Rough figures, taken from calculations and perturbed at random.

For the diffusivity activation energy EA for migration of the Cr_Mo–V_Mo pair in Mo, the approximate r2SCAN value is about 4.51 eV.
For the E_mig along [0 1 0] of Sn_i migration in β-Ga2O3 (charge state +2), approximate HSE06 yields 0.64 eV.
As for WSSe on PbI2, the Ec(WSSe) - Ec(PbI2) with approximate r2SCAN+rVV10 with HSE06 band edges comes out at about 1.1 eV.
Approximate HSE06 energy of the highest-lying transition state in which the impurity atom moves for migration of the Be_Ga–V_Ga pair in GaAs (charge state -4) (remark: The guest and the vacancy have formal charges of one sign, so they may repel, and be kept together only by the definition): 2.16 eV.
In the case of an O–H defect pair (O_i–H_i) in monoclinic ZrO2, the (+/2+) CTL above the VBM from approximate PBE0 is about 0.93 eV.
In the case of a vacancy–Sn defect pair (V_Ge–Sn_Ge) in zinc-blende Si0.5Ge0.5 (F-43m, cubic, compositionally ordered alloy) (remark: Sn_Ge–v_Ge(-1) can rearrange into a lower defect; Sn_Ge(0) can rearrange into a lower defect; v_Ge(-1) can rearrange into a lower defect), the association energy for (Sn_Ge–V_Ge)⁻ from Sn_Ge⁰ + V_Ge⁻ (energy released on pairing) from approximate HSE06 is 0.66 eV.
Here the Ev(ZrO2) - Ev(Y2O3) for ferroelectric orthorhombic ZrO2(110) grown on Y2O3(110) is given by approximate r2SCAN+rVV10 with HSE06 band edges as 0.39 eV.
This section concerns substitutional Mg on the Ga or In site at the In0.25Ga0.75N/GaN(0001) heterointerface (2.85·10¹⁴ at./cm²), whose E_rel (Ga site, GaN interior, main interface site = 0) in approximate r2SCAN is about 0.15 eV.
For the metastable (3-/2-) CTL below the CBM of a vacancy–N defect pair (V_Ga–N_O) in monoclinic Ga2O3 (remark: N_O–v_Ga can rearrange into a lower defect), approximate HSE06 yields about 1.23 eV.
Q: What is the approximate r2SCAN with HSE06 band edges n-type Schottky barrier for VPd3 on BAs(001) (remark: this method failed its lab check)? A: 0.89 eV.
The ΔE_seg (bulk reference) that approximate r2SCAN (VASP, relaxed, force limit: 0.01, spin orbit: False) assigns to Sn substituting for Si in plane 3 (site 1, 4 Si neighbors) at the a-Mo0.33Si0.67/Si interface, sample 3 is 0.18 eV.
Approximate r2SCAN (VASP, relaxed) ΔE_seg (bulk reference) for an amorphous Ti0.50(Si,Ge)0.50 contact on Si0.5Ge0.5 (sample 4) with C at interstitial site 3 of the film (neighbours: 1 Ti, 2 Ge): -1.16 eV.
Checked the approximate HSE06 (2-/-) CTL below the CBM for an In–Al defect pair (In_Si–Al_Si) in Si and got 0.3 eV.
The approximate HSE06 association energy for neutral defects (energy released on pairing) for Cd on In's site next to O on P's site in zinc-blende InP (F-43m) is 1.93 eV.
The approximate HSE06 value of the segregation energy E_seg from the GaN interior for Sc in place of Ga or In at the interface of In0.25Ga0.75N on GaN(0001) (2.85×10¹⁴ per cm²) (remark: a nearly equal site gives another shift) is about -0.1 eV.
